HgO<sub>0.22</sub>S<sub>0.78</sub>? ML-estimated refractive index is 2.66.

OK so NaGaRh4O8 has an ML-estimated index of refraction of 2.7.

Importantly, the ML-estimated index of refraction of ReH4PO4 is 1.65.

# ML-estimated index of refraction of SrCd(CN<sub>2</sub>)<sub>2</sub>: 1.86